Estimated by a model fitted to DFT

According to surrogate HSE06, interstitial C next to interstitial Cr in wurtzite GaN (P63mc) has a binding energy for E_F pinned at the valence band's top of -1.71 eV.
At the ML-HSE06 level, a nearest-neighbor pair of Fe replacing an Al atom and a C atom occupying an Al site in sapphire (Al2O3) shows a binding energy with pair and constituents neutral of 1.79 eV.